ML h-BN contacted by iridium (111) was studied in ML-r²SCAN+rVV10, where its energy per unit area to separate the interface into unrelaxed slabs equals 0.4 J m-2.